The room-temperature ML-estimated characteristic Debye temperature in Al2Ge3P3H6O9 is 390 K.
Datasheet — SrOs2
ML-estimated Debye temperature ........ 207 K
ML-estimated band-gap energy of Sr2GeO4 at 300 K: 6.76 eV
KTbSe2 possesses an ML-estimated fundamental band gap of 3.14 electron-volts.